Machine-learning estimates, not calculations

- monoclinic HfO2 [P21/c], single Te atom replacing O adjacent to Lu occupying one Hf site: ML-estimated HSE06 binding energy (positive if they attract) (Lu_Hf(-1) + Te_O(+8) → Lu_Hf–Te_O(+7)) 1.99 eV